Machine-learning estimates, not calculations

Ir2P(111) [Fm-3m] on top of MgB2(10-10) [P6/mmm] by estimated r²SCAN+rVV10 => interface separation energy 4.13 J m⁻²
ZnS(110) [F-43m] on top of Ca3SiO(100) [Pnma] by estimated r²SCAN+rVV10 => interface separation energy 1.38 J m⁻²
HoHg(110) [Pm-3m] on top of MgSc2S4(110) [Fd-3m] by estimated r²SCAN+rVV10 (remark: this method failed a lab check: work of separation) => interface separation energy 1.59 J m⁻²
YB12(110) [Fm-3m] on top of HfSi2(010) [Cmcm] by estimated r²SCAN+rVV10 => interface separation energy 3.52 J m⁻²
P63/mmc Co(10-10) on Cmcm ScGe2(021) by estimated r²SCAN+rVV10 => interface separation energy 3.06 J m⁻²
NiAl(110) [Pm-3m] on top of YSF(10-10) [P63/mmc] by estimated r²SCAN+rVV10 (remark: this method failed a lab check: work of separation) => interface separation energy 0.55 J m⁻²
Imma BaAg2(011) on I-42d AgAlTe2(110) by estimated r²SCAN+rVV10 (remark: this method failed a lab check: work of separation) => interface separation energy 0.9 J m⁻²
film of Ca(001) on baddeleyite-type HfO2(−111) by estimated r²SCAN+rVV10 (remark: this method failed a lab check: a work of adhesion's change between two substrates) => work of interfacial separation per unit area 1.31 J m⁻²
P63/mcm Hf5Ge3(10-10) on P-3m1 HfS2(0001) by estimated r²SCAN+rVV10 (remark: this method failed a lab check: work of separation) => interface separation energy 2.02 J m⁻²
TiB2(0001) [P6/mmm] on top of LuRh2(110) [Fd-3m] by estimated r²SCAN+rVV10 => interface separation energy 5.32 J m⁻²
MgF2(110) [P42/mnm] on top of La2O3(0001) [P-3m1] by estimated r²SCAN+rVV10 => interface separation energy 1.14 J m⁻²
Pm-3m YZn(100) on P6/mmm LaGa2(10-11) by estimated r²SCAN+rVV10 => interface separation energy 2.08 J m⁻²
Imma BaAg2(011) on Pnma SrZnO2(001) by estimated r²SCAN+rVV10 (remark: this method failed a lab check: work of separation) => interface separation energy 1.41 J m⁻²
Pm-3m NdCd(100) on Pm-3m TbZn(110) by estimated r²SCAN+rVV10 => interface separation energy 2.25 J m⁻²
P63/mmc Hf3Al3C5(0001) on P63/mmc BaNiO3(10-10) by estimated r²SCAN+rVV10 (remark: this method failed a lab check: work of separation) => interface separation energy 2.94 J m⁻²
NdAlO3(10-14) [R-3c] on top of TiPtSn(110) [F-43m] by estimated r²SCAN+rVV10 => interface separation energy 1.79 J m⁻²
IrSi(010) [Pnma] on top of CaMg2N2(0001) [P-3m1] by estimated r²SCAN+rVV10 (remark: this method failed a lab check: work of separation) => interface separation energy 1.67 J m⁻²
HfN(100) [Fm-3m] on top of Sc4C3(100) [I-43d] by estimated r²SCAN+rVV10 (remark: this method failed a lab check: work of separation) => interface separation energy 2.96 J m⁻²
YCu5(10-10) [P6/mmm] on top of ScN(100) [Fm-3m] by estimated r²SCAN+rVV10 (remark: this method failed a lab check: work of separation) => interface separation energy 1.79 J m⁻²
SnF4(001) [I4/mmm] on top of AgAlS2(101) [I-42d] by estimated r²SCAN+rVV10 => interface separation energy 0.29 J m⁻²
ZrSiSe(001) [P4/nmm] on top of Fe3O4(100) [Fd-3m] by estimated r²SCAN+rVV10 => interface separation energy 0.7 J m⁻²
Co2Si(101) [Pnma] on top of TiSb2(101) [I4/mcm] by estimated r²SCAN+rVV10 => interface separation energy 3.01 J m⁻²
Ga(010) on PbF2(110) (fluorite structure) by estimated r²SCAN+rVV10 (remark: this method failed a lab check: a work of adhesion's change between two substrates) => work of interfacial separation per unit area 0.55 J m⁻²
NdHg(110) [Pm-3m] on top of Mo2B(101) [I4/mcm] by estimated r²SCAN+rVV10 => interface separation energy 3.03 J m⁻²
R-3m PtTe(0001) on Im-3m Na(111) by estimated r²SCAN+rVV10 => interface separation energy 0.94 J m⁻²
Fm-3m Ir(100) on Cmcm InPO4(001) by estimated r²SCAN+rVV10 (remark: this method failed a lab check: work of separation) => interface separation energy 1.58 J m⁻²
Ti(0001) [P63/mmc] on top of MoS2(0001) [P63/mmc] by estimated r²SCAN+rVV10 (remark: this method failed a lab check: work of separation) => interface separation energy 2.14 J m⁻²
P6222 TaGe2(0001) on Pm-3m CuAu3(111) by estimated r²SCAN+rVV10 => interface separation energy 2.55 J m⁻²
SnS2(0001) [P-3m1] on top of Na3P(0001) [P63/mmc] by estimated r²SCAN+rVV10 => interface separation energy 0.63 J m⁻²
MgCu2(100) [Fd-3m] on top of ZrO2(100) [Pca21] by estimated r²SCAN+rVV10 (remark: this method failed a lab check: work of separation) => interface separation energy 1.52 J m⁻²
Li(100) [Im-3m] on top of BaAgSb(10-10) [P63/mmc] by estimated r²SCAN+rVV10 (remark: this method failed a lab check: work of separation) => interface separation energy 0.78 J m⁻²
Hf2S(0001) [P63/mmc] on top of Zr2Ni(110) [I4/mcm] by estimated r²SCAN+rVV10 => interface separation energy 3.61 J m⁻²